# Output of a DFT surrogate for real and hypothetical materials

ML-r2SCAN+rVV10 gives CdGeSbP in Cc (evaluated at temperature T = 300 K) a lattice thermal conductivity of 6 W/(m K).